Predictions of a model fitted to DFT (not first-principles results).

ML-r²SCAN with HSE06's shift run on Hf27.4Al11.9Sr1.6O29N30.2 glass (remark: a learned potential made the glass; this method failed a lab check) finished: estimated Tauc-plot optical bandgap = 3.4 eV